Surrogate-model predictions

ML-HSE06 gives chromium migration by the interstitial mechanism in ZrO2 [P21/c] (monoclinic, charge 0) a diffusion barrier of 2.46 eV.

estimated r2SCAN predicts that Y on interstitial sites in charge state +1 in MgO (rock-salt) has a migration energy of 1.48 eV.

ML-estimated HSE06 predicts that the Y_Ga substitutional defect paired with one F atom in place of a host As atom at nearest-neighbour distance in zinc-blende GaAs [F-43m] has an energy gain upon F_As(+1) + Y_Ga(0) → F_As–Y_Ga(+1) of 1.04 eV.

ML-HSE06 gives Na on Al's site next to interstitial O in α-Al2O3 an equilibrium binding energy at the conduction band's bottom of -0.69 eV.

ML-estimated r2SCAN gives substitutional Mn on the N sublattice diffusing with a N vacancy in TiN (rock-salt) a migration barrier of 3.79 eV.

ML-predicted HSE06 predicts that the Li_i-N_i complex in β-Ga2O3 has a binding energy (positive if they attract) (Fermi level at mid-gap) of 0 eV.

estimated HSE06 predicts that a missing Sr atom paired with interstitial Co in tetragonal SrTiO3 has a defect-pair binding energy for v_Sr(-2) + Co_i(+3) → v_Sr–Co_i(+1) of 1.55 eV.

ML-estimated HSE06 predicts that Cl occupying one N site next to a single Ti atom replacing Si in orthorhombic Si2N2O has a charge-conserving binding energy for Cl_N(0) + Ti_Si(-1) → Cl_N–Ti_Si(-1) of 0.95 eV.

ML-HSE06 predicts that the nearest-neighbour configuration of W on the Zn sublattice and the Co interstitial in sphalerite ZnTe has a binding energy of the complex formed via W_Zn(+2) + Co_i(+1) → W_Zn–Co_i(+3) of -0.59 eV.

estimated HSE06 predicts that the 1NN complex of W occupying one Ge site with the Ge monovacancy in quartz-type GeO2 has an equilibrium binding energy at the conduction band's bottom of 1.61 eV.

estimated HSE06 gives the S_N-Si_N pair in wurtzite GaN [P63mc] (remark: shallow levels aren't counted) a position of the +1/0 level above the VBM of 1.19 eV.

ML-estimated HSE06 predicts that Zn on the Ti sublattice and Y at a site normally held by Ti side by side in anatase TiO2 (remark: shallow levels aren't counted) has a ε(-1/-3) − E_V of 1.43 eV.

ML-HSE06 predicts that H atom at an interstitial site [+1] in bulk 2H-MoS2 has an activation energy for migration of 0.63 eV.

ML-predicted HSE06 gives Mn on Al's site next to Sr on Al's site in 2H-AlN a pair binding energy at total charge +2 of 0.53 eV.

surrogate HSE06 predicts that the nearest-neighbour configuration of Si at a site normally held by Cu and a vacant O site in cuprite Cu2O has a binding energy of the pair in charge state +1 of -0.07 eV.

estimated HSE06 predicts that P on Te's site next to interstitial Cu in zinc-blende CdTe has an energy lowering upon pairing, P_Te(-1) + Cu_i(+1) → P_Te–Cu_i(0) of 0.61 eV.